Estimates for ideal, clean interfaces

formula; theory; remark; work of separation [J/m²]
cubic YSb (100)/tetragonal Ta2B (211); ML-estimated r2SCAN+rVV10; -; 2.41
monoclinic TiO (20-1)/cubic Yb (100); ML-estimated r2SCAN+rVV10; -; 1.44
cubic YbHg (110)/hexagonal FeSn (0001); ML-estimated r2SCAN+rVV10; -; 2.09
trigonal Ta2C (0001)/β-TeO3 (0001); ML-estimated r2SCAN+rVV10; this method failed a lab check: work of separation; 7.59
cubic Mo3Si (110)/CsCl-type YAg (110); ML-estimated r2SCAN+rVV10; -; 3.19
CoSi2 (110)–RuAl (110) interface; ML-estimated r2SCAN+rVV10; this method has passed no lab check, and failed one on pairs that react; 4.24
cubic YSb (100)/anti-K2NiF4-type Ca4P2O (001); ML-estimated r2SCAN+rVV10; this method failed a lab check: work of separation; 1.27
tetragonal YSi2 (001)/orthorhombic ZnAs (010); ML-estimated r2SCAN+rVV10; this method failed a lab check: work of separation; 1.11